These calculated values have been blurred a little, so none is exact.

For a nearest-neighbor Ge_Ga–S_O pair in β-Ga2O3, approximate HSE06 gives the trap depth Ec − Et (+3/+1) as about 3.28 eV.
The short answer is that the approximate r²SCAN (Ansatz, on a learned potential's structure, coarse mesh) segregation energy per defect for a (10-13) grain boundary in Ru with S in hole 1 is -1.07 eV.
The short answer is that the approximate HSE06 migration barrier along [1 0 0] for Ag_i migration in ordered Hf0.5Zr0.5O2 (Pc, #7, ordered ferroelectric, doubly positive, unpaired electrons: 1) is 2.12 eV.
If you need the trap level Et − Ev (+3/+1) for a nearest-neighbor F_O–V_O pair in α-quartz GeO2 (remark: F_O–v_O(+3) may not be converged), approximate r2SCAN gives about 0.8 eV.
The approximate r2SCAN data give the Arrhenius activation energy for diffusion for Ti migration by the vacancy mechanism in Ru (P63/mmc, hcp, on Ru's site, paired with a vacancy of Ru) as about 5.6 eV.
Using approximate HSE06, we find that the pair binding energy (positive if bound) for neutral pair from neutral constituents for a vacancy of O next to interstitial H in InGaZnO4 (P2/m, an ordered alloy) is 1.30 eV.
[approximate r²SCAN+rVV10 with HSE06 band edges] The CBM of AlInAs2 relative to InSe for tetragonal AlInAs2(100) [zincblende (110)] grown on rhombohedral InSe(0001) is about 0.9 eV.
The approximate HSE06 prediction for the solute partitioning energy from silicon into GaP of Na as an interstitial at the interface of GaP on Si(001) (1.69×10¹⁴ per cm²) is 0.4 eV.
Here the pair binding energy (positive if bound) for neutral pair from neutral constituents for a nearest-neighbor F_O–H_i pair in rutile SnO2 (P4_2/mnm, #136) is given by approximate HSE06 as about 0.10 eV.
Estimated VBM of PtSSe relative to In2Se3-tet for In2Se3-tet on PtSSe (remark: this method failed a lab check: barrier for holes) (approximate r²SCAN+rVV10 with HSE06 band edges): -0.9 eV.
The CBM of Al0.4375Ga0.5625As relative to AlAs0.3125P0.6875 that approximate HSE06+SOC assigns to the interface of AlAs0.3125P0.6875 with Al0.4375Ga0.5625As on a (001) Al0.4375Ga0.5625As substrate is 0.38 eV.
With exchange and correlation described by approximate HSE06, the trap depth Ec − Et (+1/-1) for a nearest-neighbor H_i–O_i pair in β-Ga2O3 is 1.9 eV.
Approximate r²SCAN with HSE06 band edges p-type SBH for the O-terminated diamond(001)–TaRh3 interface (remark: this method failed its lab check): about 2.3 eV.
The entry for Mn_i migration in SnO (P4/nmm, #129, tetragonal, doubly positive, unpaired electrons: 5) records the approximate r2SCAN upper limit of the migration energy for three-dimensional diffusion as 0.99 eV.
For diffusion of nitrogen-site fluorine via nitrogen vacancies in TaN (P-6m2, #187, WC-type), the upper limit of the migration energy for three-dimensional diffusion expected from approximate r2SCAN is about 5.52 eV.
As for rhombohedral TiNb3O6(10-11) grown on tetragonal InGaSb2(100) [zincblende (110)], the CBM of TiNb3O6 relative to InGaSb2 with approximate r²SCAN+rVV10 with HSE06 band edges comes out at about 0.9 eV.
In the case of a nearest-neighbor P_Si–H_i pair in Si-I, the pair binding energy (positive if bound) for p-type limit, EF = Ev from approximate HSE06 is 0.0 eV.
